Output of a DFT surrogate (not simulated directly)

1. amorphous Sb7Ge11Se82: ML-HSE (remark: a learned potential made the glass) estimated Eg (without band tails) 2.09 eV
2. amorphous Si0.34Te0.25Se0.41: ML-r²SCAN+D3 (remark: a learned potential made the glass) estimated Eg (without band tails) 1.89 eV
3. amorphous Al62Ta34Ti4 oxide: ML-r²SCAN (remark: a learned potential made the glass) estimated electronic gap counting tail states 3.61 eV
4. non-crystalline Si0.84Sr0.1Ti0.06Ox: ML-r²SCAN (remark: a learned potential made the glass) estimated electronic gap counting tail states 3.45 eV